Read every value below as a machine-learned estimate of what the stated method would give, not as a calculation or measurement. Some random noise has been added.

Turning to the interface between Cd (0001) and rock salt-type ZrC (001) containing Si at 0.80 monolayer coverage (remark: this method has passed no lab check, and failed one on pairs that react), the estimated r2SCAN+rVV10 relaxed separation work (lower of the values for leaving the impurity on the film or on the substrate) amounts to 0.77 J/m².
In estimated r2SCAN+rVV10, the work of separation (relaxed separated slabs minus the joined interface, per unit area, with the impurity on its preferred side) associated with Ti (0001) bonded to rhombohedral trifluoride-type AlF3 (10-10) with S at an areal density of 2.5 nm^-2 in between (remark: this method failed a lab check: a work of adhesion's change between two substrates) is 1.0 J/m².
If estimated r2SCAN+rVV10 is used for a film of TiAl (101) on CrB-type TaB (111) with B at 0.17 monolayer coverage at the interface (remark: this method has passed no lab check, and failed one on pairs that react), the resulting interfacial work of separation (both surfaces relaxed, impurity retained by the one that binds it more strongly) is 4.1 J/m².
For an overlayer of Ag (111) on rutile-type OsO2 (101) with N at a coverage of 1/2 ML at the buried interface (remark: this method has passed no lab check, and failed one on pairs that react), the separation energy per unit area (after relaxation, impurity kept on the side that minimizes the energy) at the estimated r2SCAN+rVV10 level of theory is 0.8 J/m².
With estimated r2SCAN+rVV10, the relaxed work of separation (impurity left on the energetically preferred surface) for TiSi2 (001) (C49 type) covered first with C impurities at 5.3e14 cm⁻² and then with Al (001) (remark: this method has passed no lab check, and failed one on pairs that react) is 2.04 J/m².
Estimated r²SCAN predicts the relaxed separation work (lower of the values for leaving the impurity on the film or on the substrate) for TiN (001) in contact with rhombohedral perovskite-type LaAlO3 (11-20) across an interface containing N at 0.44 monolayer coverage (remark: not checked against measurements) to be 0.17 J/m².
Using estimated r2SCAN+rVV10, we find that the film-substrate work of separation (including relaxation, with the impurity remaining on the surface where it is more stable) for Cu (111) bonded to rutile-type RuO2 (100) with 6.3e14 N atoms per square centimetre in between (remark: this method has passed no lab check, and failed one on pairs that react) is 1.5 J/m².
Based on estimated r2SCAN+rVV10, the separation energy per unit area (after relaxation, impurity kept on the side that minimizes the energy) for TiN (001) on ZrO2 (100) (polar orthorhombic hafnia type) with 7.8e14 atoms/cm² of N trapped beneath the film (remark: this method failed a lab check: a work of adhesion's change between two substrates) is estimated at 1.7 J/m².
With exchange and correlation described by estimated r²SCAN, the work of separation (relaxed separated slabs minus the joined interface, per unit area, with the impurity on its preferred side) for the Au (001)/lithium niobate-type LiTaO3 (10-10) interface with F impurities at 8.5e14 cm⁻² (remark: not checked against measurements) is 1.25 J/m².
Our estimated r²SCAN estimate of the relaxed interfacial work of separation for a film of W (110) on Fe2P-type Pd2Si (11-21) with H at 1/3 monolayer coverage at the interface (remark: not checked against measurements) is about 2.8 J/m².
Modelling the Re (0001)/Hf-terminated orthorhombic perovskite-type SrHfO3 (010) interface after the addition of O at a coverage of 0.13 ML (remark: this method failed a lab check: a work of adhesion's change between two substrates) with estimated r2SCAN+rVV10, one finds that the work of separation is 1.43 J/m².
With the estimated r2SCAN+rVV10 functional, the work of separation for the interface between Rh (111) and β-YF3-type YF3 (010) containing P at 0.65 monolayer coverage (remark: this method failed a lab check: a work of adhesion's change between two substrates) works out to 0.4 J/m².
Modelling Ru (0001) deposited over 9.7 P atoms per square nanometre on X1 oxyorthosilicate-type La2SiO5 (-101) (remark: not checked against measurements) with estimated r²SCAN, one finds that the relaxed work of separation (impurity left on the energetically preferred surface) is 0.5 J/m².
The value we adopt for the estimated r²SCAN relaxed separation work (lower of the values for leaving the impurity on the film or on the substrate) of the Ta (110)/HfO2 (101) (tetragonal zirconia type) junction incorporating 7.4e14 atoms/cm² of C (remark: not checked against measurements) is about 1.0 J/m².
At the estimated r²SCAN level, the relaxed interfacial work of separation for the NiAl (110)-on-FeB-type ZrSi (111) interface carrying Mn at 13.0 atoms per nm² (remark: not checked against measurements) is 3.4 J/m².
